Estimates, from a fitted model

# ML-estimated band gap energy [eV]; ML-estimated Debye temperature Θ_D [kelvin]; ML-estimated highest optical mode frequency [cm-1]; ML-estimated high-frequency dielectric constant; ML-estimated coefficient of thermal conductivity [W m⁻¹ K⁻¹]
Fe2(SO3)3 is 3.47 391 1195 2.89 2.79
InHg4As1.68Br4.32 is 2.03 122 248 6.0 0.348
F-43m ZnS0.2O0.8 is 2.90 389 522 4.16 11.7
Na2In2SiSe6 is 2.64 176 439 5.0 0.94
HgTi0.1C1.9N2 is 4.44 143 2369 3.08 1.75
RbSr4(BO3)3 is 5.32 340 1295 2.80 1.67
Zn0.21Mn2.79O4 is 2.28 493 668 5.2 4.26
R-3c Cr1.99Co0.01O3 is 3.30 716 673 5.8 13.7
Al5AgS8 is 3.33 341 516 4.91 2.33
Cs2Na3DyTe4 is 2.42 143 187 4.44 0.64
Cs3AgSi3Se8 is 2.40 139 525 4.45 0.442
ScZnCuS3 is 1.92 329 363 7.4 1.79
Cu3Sb0.84Sn0.16S4 is 0.91 297 341 9.8 2.73
TiTe2CCl12 is 2.43 154 880 3.82 0.73
Al0.19Ga0.81Sb is 0.92 275 324 13.3 12.9
Li2Sn3SeS6 is 1.87 256 380 6.2 1.18
KAg2TaTe4 is 1.39 108 225 6.6 0.65
K3MoO4F is 4.66 266 938 2.58 1.37
Fm-3m PbSe0.7S0.3 is 0.25 168 62.2 20.5 1.45
Tl0.98Rb0.02GaSe2 is 1.65 167 283 8.0 0.66
Cmcm KYbNiS3 is 1.12 238 363 5.9 1.72
ordered Br0.5ClI0.5Ca0.5Sr0.5 is 5.68 188 244 3.28 0.77
AlN0.79As0.21 is 3.36 707 717 5.3 16.0
ZnCu1.64Ag0.36GeSe4 is 1.33 253 274 8.7 1.60
Fe1.0364Cr0.0546Al1.908O4 is 3.03 687 790 3.37 6.7
Ta2Si2PdO10 is 2.89 412 1110 3.62 3.92
BaGa2Sc2O7 is 4.79 474 787 3.73 2.73
Rb3TiH16O12 is 4.74 301 3112 2.39 1.00
P21/c CaNbAlO5 is 4.03 542 916 3.89 2.74
P-43m CuBC3.92Al0.08N4 is 4.52 247 2305 2.77 5.4
P21/m AlSbTe3 is 0.88 163 321 14.0 0.80
Cc Li2Tb2GeS6 is 2.98 306 442 5.5 1.31